Rough figures, taken from calculations and perturbed at random

A vacancy on the O site in alpha-BeO was studied in approximate HSE06, where its transition level below conduction band (+2/+1) equals 5.08 eV. Within approximate HSE06, Mg on Si's site in α-quartz SiO2 (remark: the host may rearrange around Mg_Si(+1); a lower state of Mg_Si(+1) may be missing; the host may rearrange around Mg_Si(0)) is found to have a charge transition level (+1/0) below the conduction band minimum of 6.32 eV.